Surrogate-model predictions

| Crystal | Theory | Remark | Interfacial work of separation [J m-2] |
|---|---|---|---|
| cubic LaZn(110)/tetragonal CuAlS$_2$(110) interface | ML-r2SCAN+rVV10 | this method failed a lab check: work of separation | 1.72 |
| P63/mmc C(0001) on P-3m1 TiSe2(0001) | ML-r2SCAN+rVV10 | - | 0.43 |
| trigonal TiSe$_2$(0001)/rhombohedral KDyS$_2$(10$\bar{1}$4) interface | ML-r2SCAN+rVV10 | this method failed a lab check: work of separation | 0.32 |
| IrSi(011)–Ga(010) interface | ML-r2SCAN+rVV10 | this method has passed no lab check, and failed one on pairs that react | 2.42 |
| orthorhombic Pt$_3$Ge$_2$(001)/rhombohedral Sb$_2$Te$_3$(0001) interface | ML-r2SCAN+rVV10 | this method failed a lab check: work of separation | 0.54 |
| orthorhombic Na$_2$S$_5$(001)/orthorhombic MoO$_3$(100) interface | ML-r2SCAN+rVV10 | - | 0.53 |
| Fd-3m LaRu2(111) on P63mc BeO(0001)A | ML-r2SCAN+rVV10 | this method failed a lab check: work of separation | 2.19 |
| A15 Cr$_3$Si(111)/6H SiC(0001)B interface | ML-r2SCAN+rVV10 | this method failed a lab check: work of separation | 5.7 |